1. VBeMgS4 in Imm2: ML-r2SCAN modulus of rigidity (G) 29 GPa
2. Sr7Sb7AsRh8Au in Cmm2: ML-r2SCAN+rVV10 modulus of rigidity (G) 34 GPa
3. Pd2ZnS6 in P-31m: ML-r2SCAN+rVV10 modulus of rigidity (G) 27 GPa
4. U6BiO4 in Cmcm: ML-r2SCAN+rVV10 modulus of rigidity (G) 48 GPa
5. TaMgF6 in Pba2: ML-r2SCAN modulus of rigidity (G) 23 GPa
6. W3Pd56Fe4Cr in P4/mmm: ML-r2SCAN modulus of rigidity (G) 65 GPa
7. Fe12Ga3Al8Y in P6/mmm: ML-r2SCAN+rVV10 modulus of rigidity (G) 82 GPa
8. PtZnTi2Pr in Amm2: ML-r2SCAN modulus of rigidity (G) 38 GPa